# Values estimated by a neural network for real and hypothetical materials (not calculations)

compound  symmetry  system  theory  net moment change per monovacancy (ΔM_vac) [μ_B]
tetragonal NiTh4N4  P4/nmm, #129  neutral V_{N}  ML-r²SCAN  0.000